formula; symmetry; functional; predicted band-gap energy [eV]
Cs3TiBr7; P4/mbm, #127; ML-DFT (r2SCAN); 1.56